Approximate values from a learned model for materials that may not exist (not calculations):

ML-DFT-r2SCAN gives the Sb$_3$Pt/Al$_2$O$_3$ interface (remark: a learned potential made the glass; this method failed a lab check) a metal gate effective work function of 4.73 eV.